These calculated values have been blurred a little, so none is exact

When a defect pair of a zirconium atom occupying an yttrium lattice site and an yttrium-site vacancy in cubic yttrium sesquioxide in Ia-3, cubic is calculated with approximate HSE06 (remark: the host may rearrange around Zr_Y–v_Y(+2); the host may rearrange around Zr_Y–v_Y(+1)), the double donor level (2+/+) above E_v is 0.37 eV.

We ran approximate HSE06 on a defect pair of a zinc atom occupying a gallium lattice site and the hydrogen interstitial in gallium monoarsenide (remark: at or just beyond a band edge in HSE06) and found that its transition level (0/2-) above E_v is 1.76 eV.

When a defect pair of a copper atom occupying a zinc lattice site and a sodium atom occupying a zinc lattice site in zinc monoxide is calculated with approximate HSE06, the acceptor level (0/-) above E_v is 1.05 eV.

When a defect pair of a chlorine atom occupying a carbon lattice site and a carbon-site vacancy in 4H-carborundum is calculated with approximate HSE06, the triple donor level (3+/2+) above E_v is 1.11 eV.

When a defect pair of a tin atom occupying a gallium lattice site and a native nitrogen interstitial in gallium mononitride is calculated with approximate HSE06, the donor level (+/0) above E_v is 2.12 eV.

When a defect pair of a carbon atom occupying a silicon lattice site and a nitrogen-site vacancy in beta-trisilicon tetranitride is calculated with approximate HSE06 (remark: C_Si–v_N can rearrange into a lower defect), the donor level (+/0) above E_v is 3.05 eV.

When a defect pair of a carbon atom occupying a phosphorus lattice site and a magnesium atom occupying an indium lattice site in indium monophosphide is calculated with approximate HSE06, the double acceptor level (-/2-) above E_v is 0.43 eV.

We ran approximate HSE06 on a defect pair of a nitrogen atom occupying an oxygen lattice site and a tin atom occupying an indium lattice site in indium gallium zinc oxide in P2/m, monoclinic (ordered alloy structure) and found that its donor level (+/0) above E_v is 1.22 eV.

We ran approximate HSE06 on a defect pair of a carbon atom occupying an oxygen lattice site and a magnesium atom occupying a hafnium lattice site in ferroelectric orthorhombic hafnium(IV) oxide and found that its transition level (4+/2+) above E_v is 2.22 eV.

We ran approximate HSE06 on a defect pair of antimony on a lattice site and tellurium on a lattice site in elemental silicon and found that its double donor level (2+/+) above E_v is -0.05 eV.

We ran approximate HSE06 on a defect pair of an aluminum atom occupying an indium lattice site and a nitrogen atom occupying an oxygen lattice site in bixbyite diindium trioxide in Ia-3, cubic (remark: the host may rearrange around Al_In–N_O(+4); the host may rearrange around Al_In–N_O(+3)) and found that its transition level (4+/3+) above E_v is 0.74 eV.

We ran approximate HSE06 on a defect pair of a carbon atom occupying an oxygen lattice site and a silicon atom occupying a zirconium lattice site in m-zirconium(IV) oxide and found that its triple donor level (3+/2+) above E_v is 2.9 eV.

We ran approximate HSE06 on a defect pair of a beryllium atom occupying a gallium lattice site and a beryllium atom occupying a gallium lattice site in monoclinic gallium sesquioxide (remark: the host may rearrange around Be_Ga–Be_Ga(+1)) and found that its donor level (+/0) above E_v is 0.9 eV.

When a defect pair of a silicon atom occupying a gallium lattice site and an arsenic-site vacancy in CuAu-type In0.5Ga0.5As (ordered alloy structure) is calculated with approximate HSE06, the donor level (+/0) above E_v is 0.59 eV.

When a defect pair of a lithium atom occupying an aluminum lattice site and a nitrogen-site vacancy in aluminium nitride is calculated with approximate HSE06, the double donor level (2+/+) above E_v is 0.51 eV.

We ran approximate HSE06 on a defect pair of a silicon atom occupying a boron lattice site and a boron-site vacancy in hexagonal boron nitride and found that its acceptor level (0/-) above E_v is 3.11 eV.